ML-r2SCAN+D3 gives glassy Al0.09Ge0.23Te0.54Se0.14 (remark: a learned potential made the glass) an estimated gap without tail states of 1.07 eV. ML-r2SCAN+rVV10 with HSE06 band edges predicts that the cubic BaF2 (110)/rhombohedral CaCN2 (01-12) interface has a valence offset (film less substrate) of -4.16 eV.